ML estimates for materials that may not exist (not simulated directly):

C₈H₁₄O₄ in Cmme by ML-r2SCAN+rVV10 -> hole mass 4.9 m_e
C10H16Cl2Cd2 in P21/c by ML-r2SCAN+rVV10 -> hole mass 3.6 m_e
strontium yttrium tantalate in R-3c by ML-r²SCAN -> hole mass 2.78 m_e
BCo₂PSe₆ in R3 by ML-r2SCAN+rVV10, without spin-orbit coupling, averaged at 300 K, over all directions -> mean hole mass 1.22 mₑ
La2Hf2O7 in P-1 by ML-r²SCAN -> hole mass 6.6 m_e
tin(II) chloride phosphate in P2₁3 by ML-r2SCAN+rVV10 -> hole mass 2.72 m_e
ordered Rb₁.₅K₀.₅SeO₃ in P-3m1 by ML-r²SCAN -> hole mass 6.8 m_e
Ag₂AlIn₃LiS₁₂Tl₃ in P1 by ML-r²SCAN -> hole mass 1.54 m_e
Rb2LiSbS4 in I-42m by ML-r2SCAN+rVV10 -> hole mass 2.07 m_e
C₁₅H₁₂FBr₃O in P2₁ by ML-r2SCAN+rVV10 -> hole mass 8.4 m_e
ZnIn2GeN4 in I-42m by ML-r²SCAN -> hole mass 0.96 m_e
Ca₅Ga₂MgP₆S₂₄ in P-31m by ML-r²SCAN -> hole mass 3.18 m_e
BiCs₆Sb in P-6m2 by ML-r2SCAN+rVV10 -> hole mass 1.91 m_e
Cs2CeAg2S4 in Pm by ML-r2SCAN+rVV10 -> hole mass 1.28 m_e
Fr₂O₆Si₂Zn in C222₁ by ML-r²SCAN -> hole mass 6.2 m_e
Se15H13FO2 in P-1 by ML-r2SCAN+rVV10 -> hole mass 4.2 m_e
Cu₃Na₃O₄ in P4₂/m by ML-r2SCAN+U -> hole mass 5.3 m_e
Co3Ag6I8Br4 in P21/m by ML-r2SCAN+U+rVV10 -> hole mass 1.48 m_e
Br₁₈Cl₄K₃Tl₈Y₃ in Pnma by ML-r2SCAN+rVV10 -> hole mass 2.11 m_e
CaF₅Pd in P-1 by ML-r²SCAN -> hole mass 2.36 m_e
Ce₂MnRaTe₅ in I4/mcm by ML-r²SCAN -> hole mass 9.8 m_e
Sr2Nd2InGa3O11 in P-1 by ML-r²SCAN -> hole mass 2.61 m_e
AtBi₂O₁₆RbS₂Y₂ in Cc by ML-r²SCAN -> hole mass 9.9 m_e
Li2CaAs in R3m by ML-r²SCAN -> hole mass 1.12 m_e
CuH12C14N3O2 in C2/c by ML-r2SCAN+rVV10 -> hole mass 7.3 m_e
WMo3Te2Se6 in P3m1 by ML-r2SCAN+rVV10 -> hole mass 1.07 m_e
La8Hf5ON14 in P-1 by ML-r²SCAN -> hole mass 1.20 m_e
CaO₆TeTl₂ in P-1 by ML-r²SCAN -> hole mass 2.71 m_e
Al2PdTeO6 in C2/m by ML-r²SCAN -> hole mass 2.68 m_e
Cl₅Cs₂Mn in I4mm by ML-r2SCAN+U+rVV10 -> hole mass 2.57 m_e
PbCPH₆Cl₃ in Pm by ML-r2SCAN+rVV10 -> hole mass 0.291 m_e
CuNb₃O₁₀Se₂ in P2₁/m by ML-r2SCAN+rVV10 -> hole mass 8.3 m_e